formula & symmetry & system & method & remark & result \\
\hline
ML SnO contacted by Cu3Au(111) & - & - & ML-r2SCAN+rVV10 & - & unrelaxed work of separation 1.19 J/m² \\
ML ZrS3 contacted by Zn(10-10) & - & - & ML-r2SCAN+rVV10 with HSE06 band edges & this method failed a lab check & electron barrier 0.10 eV \\
monoclinic Nb5Fe2(15-2) surface & #12 & - & ML-r²SCAN & - & work function 4.13 eV \\
SrHfO3/K0.5Ag0.5Ta0.5Sb0.5O3 interface on PbHf0.75Ti0.25O3(001) & - & - & an ML model of a dielectric-dependent hybrid + spin-orbit coupling & this method failed a lab check & hole barrier from the first layer into the second -0.34 eV \\
monoclinic LuTa3O9 & #11 & Be interstitial & an ML model of the study of a defect (r2SCAN, against HSE06's band edges, with one trapped carrier's self-interaction removed) & further charges may be stable & defect's formation energy in mid-gap, under the growth that favours it -2.50 eV \\
monoclinic YPtTe2 & #10 & neutral Pt-site vacancy, μ_Pt at the Pt-rich limit & ML-r2SCAN+rVV10 & - & formation energy 0.75 eV \\
orthorhombic W4CoSn2 & #65 & - & ML-r²SCAN & - & predicted band gap 0.00 eV \\
trigonal Sn2CoSe3 & #164 & - & ML-r²SCAN & - & phonon-limited resistivity at 300 K 79 μΩ cm \\
monoclinic Na2V2Cr3Sn4O19 & #12 & - & ML-r2SCAN+U & without LO-TO splitting & highest zone-center phonon frequency 878 cm-1 \\
tetragonal KLa5S8 & #82 & - & ML-r²SCAN & - & mean electron effective mass 0.95 m_e \\
NaCl(100) (Fm-3m)/AgGaS2(101) (I-42d) heterojunction & - & - & ML-r2SCAN+rVV10 with HSE06 band edges & - & valence offset (film less substrate) -2.24 eV \\
orthorhombic CaSn4Se5(011) surface & #71 & - & an ML model of the study of adsorption in HSE06+D4 (starting from r2SCAN's structures) & - & adsorption energy of F by HSE06+D4 0.04 eV \\